Machine-learning estimates, not calculations

According to estimated HSE06 hybrid DFT, a defect pair of a substitutional Ge impurity at the Ga site and Cr in an interstitial position (Ge<sub>Ga</sub>–Cr<sub>i</sub>) in monoclinic gallium sesquioxide has an association energy (isolated defects minus complex) for Ge<sub>Ga</sub><sup>1+</sup> + Cr<sub>i</sub><sup>1+</sup> ⇌ (Ge<sub>Ga</sub>–Cr<sub>i</sub>)<sup>2+</sup> of -0.43 eV.
According to ML-estimated HSE06 hybrid DFT, a defect pair of a substitutional Lu impurity at the Hf site and a Hf self-interstitial (Lu<sub>Hf</sub>–Hf<sub>i</sub>) in monoclinic hafnium(IV) oxide [P2<sub>1</sub>/c] (remark: shallow levels aren't counted) has a charge-state transition level (3+/2+) under the CBM of 2.01 eV.
At the ML-predicted HSE06 hybrid DFT level, a defect pair of a substitutional P impurity and Na in an interstitial position (P<sub>Si</sub>–Na<sub>i</sub>) in elemental silicon (remark: shallow levels aren't counted) shows a charge-state transition level (2+/0) referenced to the VBM of 0.84 eV.
According to ML-predicted HSE06 hybrid DFT, a defect pair of a substitutional Ca impurity at the W site and a substitutional N impurity at the Se site (Ca<sub>W</sub>–N<sub>Se</sub>) in 2H-tungsten(IV) selenide (remark: shallow levels aren't counted) has an acceptor ionization energy (0/1-) of 0.28 eV.
At the estimated HSE06 hybrid DFT level, a defect pair of a substitutional I impurity at the O site and a substitutional Mn impurity at the Zn site (I<sub>O</sub>–Mn<sub>Zn</sub>) in zinc monoxide (remark: shallow levels aren't counted) shows a charge-state transition level (2+/1+) referenced to the VBM of 0.52 eV.
According to ML-r2SCAN meta-GGA, interstitial Co (Co<sub>i</sub>) diffusion in hexagonal lanthanum sesquioxide [P-3m1] (q=-1) has a migration barrier of 0.77 eV.
According to estimated HSE06 hybrid DFT, a defect pair of a substitutional I impurity at the N site and a N self-interstitial (I<sub>N</sub>–N<sub>i</sub>) in gallium mononitride has an association energy (isolated defects minus complex) for Fermi level at the conduction band minimum of 0.76 eV.
At the surrogate HSE06 hybrid DFT level, a defect pair of a substitutional Ge impurity at the Sr site and a substitutional Mo impurity at the Sr site (Ge<sub>Sr</sub>–Mo<sub>Sr</sub>) in tetragonal strontium titanium trioxide (remark: shallow levels aren't counted) shows a charge-state transition level (4+/2+) referenced to the VBM of 2.22 eV.
At the ML-estimated HSE06 hybrid DFT level, a defect pair of a substitutional Mg impurity at the Si site and a substitutional Zr impurity at the Si site (Mg<sub>Si</sub>–Zr<sub>Si</sub>) in sinoite (disilicon dinitride oxide) (remark: shallow levels aren't counted) shows an acceptor ionization energy (0/1-) of 1.64 eV.
According to ML-predicted HSE06 hybrid DFT, a defect pair of a substitutional Si impurity at the B site and a substitutional W impurity at the B site (Si<sub>B</sub>–W<sub>B</sub>) in c-boron nitride has an association energy (isolated defects minus complex) for Si<sub>B</sub><sup>1+</sup> + W<sub>B</sub><sup>3+</sup> ⇌ (Si<sub>B</sub>–W<sub>B</sub>)<sup>4+</sup> of -2.16 eV.
At the ML-predicted HSE06 hybrid DFT level, a defect pair of Li in an interstitial position and O in an interstitial position (Li<sub>i</sub>–O<sub>i</sub>) in germanium shows an association energy (isolated defects minus complex) for Fermi level in the middle of the gap of 0.38 eV.
According to estimated HSE06 hybrid DFT, a defect pair of a substitutional Sb impurity at the Si site and a substitutional Zn impurity at the Si site (Sb<sub>Si</sub>–Zn<sub>Si</sub>) in alpha-quartz silicon(IV) oxide [P3<sub>2</sub>21] has an association energy (isolated defects minus complex) for neutral defects of 4.48 eV.
According to surrogate HSE06 hybrid DFT, a defect pair of a substitutional C impurity at the Ge site and H in an interstitial position (C<sub>Ge</sub>–H<sub>i</sub>) in zinc-blende Si<sub>0.5</sub>Ge<sub>0.5</sub> [F-43m] (ordered alloy structure) has an association energy (isolated defects minus complex) for C<sub>Ge</sub><sup>0</sup> + H<sub>i</sub><sup>1+</sup> ⇌ (C<sub>Ge</sub>–H<sub>i</sub>)<sup>1+</sup> of 0.83 eV.
According to surrogate HSE06 hybrid DFT, La on Zr's site next to Se on O's site in monoclinic ZrO2 [P21/c] (remark: shallow levels aren't counted) has a charge-state transition level (3+/1+) referenced to the VBM of 1.1 eV.
According to ML-predicted HSE06 hybrid DFT, Zr on Y's site next to interstitial C in cubic Y2O3 [Ia-3] (remark: shallow levels aren't counted) has a charge-state transition level (1+/0) referenced to the VBM of 3.34 eV.
At the estimated HSE06 hybrid DFT level, a defect pair of a substitutional Ga impurity at the La site and a substitutional Ti impurity at the Al site (Ga<sub>La</sub>–Ti<sub>Al</sub>) in rhombohedral perovskite lanthanum aluminium oxide shows an association energy (isolated defects minus complex) for Fermi level at the conduction band minimum of 0.34 eV.